Estimated by a model fitted to DFT

According to surrogate r²SCAN+rVV10, ScSi(010) on AlSb(110) (remark: this method failed a lab check: work of separation) has a work of separation of 1.16 J/m².
According to surrogate r²SCAN+rVV10, Pd(111) on an Al$_2$SiO$_5$(101) substrate (remark: this method failed a lab check: a work of adhesion's change between two substrates) has a work of separation of 0.9 J/m².
At the surrogate r²SCAN+rVV10 level, NiAl(110) on BiSe$_2$(10$\bar{1}$) (remark: this method failed a lab check: work of separation) shows a work of separation of 1.53 J/m².
At the surrogate r²SCAN+rVV10 level, Cu(111) on TiSi$_2$(010) [Cmcm] shows a work of separation of 3.18 J/m².
According to surrogate r²SCAN+rVV10, Ce(001) on an ε-TaN-structured TaN(11$\bar{2}$0) substrate (remark: this method has passed no lab check, and failed one on pairs that react) has a work of separation of 3.03 J/m².
At the surrogate r²SCAN+rVV10 level, Gd$_2$BiO$_2$(001) on MoP(0001) shows a work of separation of 3.34 J/m².
At the surrogate r²SCAN+rVV10 level, Zn(0001) on a N-terminated Ta$_2$N(0001) substrate (remark: this method has passed no lab check, and failed one on pairs that react) shows a work of separation of 1.05 J/m².
According to surrogate r²SCAN+rVV10, TiN(100) on KF(100) (remark: this method failed a lab check: work of separation) has a work of separation of 0.34 J/m².
According to surrogate r²SCAN+rVV10, BaTe$_3$(101) on Mg$_2$Sn(111) has a work of separation of 0.75 J/m².
According to surrogate r²SCAN+rVV10, TiRu(100) on tetragonal GeO$_2$(100) (remark: this method failed a lab check: work of separation) has a work of separation of 4.4 J/m².
At the surrogate r²SCAN+rVV10 level, CoGe$_2$(111) on AlP(100) (remark: this method failed a lab check: work of separation) shows a work of separation of 1.53 J/m².
According to surrogate r²SCAN+rVV10, Ti$_2$AlN(0001) on LuPd(110) has a work of separation of 3.33 J/m².
At the surrogate r²SCAN+rVV10 level, Cu(111) on a VB(111) substrate (remark: this method has passed no lab check, and failed one on pairs that react) shows a work of separation of 3.66 J/m².
At the surrogate r²SCAN+rVV10 level, LiPd(10$\bar{1}$0) on NbSe$_2$(0001) shows a work of separation of 1.81 J/m².
At the surrogate r²SCAN+rVV10 level, Rh(100) on K$_3$Bi(10$\bar{1}$0) (remark: this method failed a lab check: work of separation) shows a work of separation of 1.48 J/m².
At the surrogate r²SCAN+rVV10 level, TaC(100) on SrCaGe(101) (remark: this method failed a lab check: work of separation) shows a work of separation of 1.26 J/m².
At the surrogate r²SCAN+rVV10 level, Ta$_3$Al$_2$C(100) on RuGe(100) (remark: this method failed a lab check: work of separation) shows a work of separation of 4.16 J/m².
According to surrogate r²SCAN+rVV10, P63/mmc Zr(10-11) on Pnma NiSi(111) has a work of separation of 4.85 J/m².
At the surrogate r²SCAN+rVV10 level, NbP(101) on TaP(103) shows a work of separation of 2.49 J/m².
According to surrogate r²SCAN+rVV10, Pt(110) on MoP(0001) has a work of separation of 5.31 J/m².
According to surrogate r²SCAN+rVV10, Ta$_2$C(0001) on K$_2$Pt(111) (remark: this method failed a lab check: work of separation) has a work of separation of 2.08 J/m².
According to surrogate r²SCAN+rVV10, YbSi$_2$(11$\bar{2}$0) on CaCrO$_4$(100) (remark: this method failed a lab check: work of separation) has a work of separation of 1.2 J/m².
According to surrogate r²SCAN+rVV10, Rh$_2$P(111) on ZnSe(110) (remark: this method failed a lab check: work of separation) has a work of separation of 0.93 J/m².
According to surrogate r²SCAN+rVV10, Al(111) on a Sr-terminated SrHfO$_3$(101) substrate (remark: this method failed a lab check: a work of adhesion's change between two substrates) has a work of separation of 1.19 J/m².
According to surrogate r²SCAN+rVV10, Pd(111) on a HfGeO$_4$(112) substrate (remark: this method failed a lab check: a work of adhesion's change between two substrates) has a work of separation of 1.6 J/m².
According to surrogate r²SCAN+rVV10, Pb(111) on a BaO-terminated BaSnO$_3$(001) substrate (remark: this method failed a lab check: a work of adhesion's change between two substrates) has a work of separation of 0.54 J/m².
At the surrogate r²SCAN+rVV10 level, Im-3m W(110) on P-62m Pd2Si(0001) shows a work of separation of 4.11 J/m².
According to surrogate r²SCAN+rVV10, WSi$_2$(110) on BiI$_3$(0001) (remark: this method failed a lab check: work of separation) has a work of separation of 1.1 J/m².
At the surrogate r²SCAN+rVV10 level, TbAs(100) on HfSe$_3$(001) (remark: this method failed a lab check: work of separation) shows a work of separation of 0.58 J/m².
According to surrogate r²SCAN+rVV10, P4/mbm Nb3B2(111) on P63/mmc PdTe(10-10) has a work of separation of 2.62 J/m².
According to surrogate r²SCAN+rVV10, Ti$_5$Se$_4$(100) on ScF$_3$(110) (remark: this method failed a lab check: work of separation) has a work of separation of 0.76 J/m².
According to surrogate r²SCAN+rVV10, Be(10$\bar{1}$1) on CuInSe$_2$(101) (remark: this method failed a lab check: work of separation) has a work of separation of 1.3 J/m².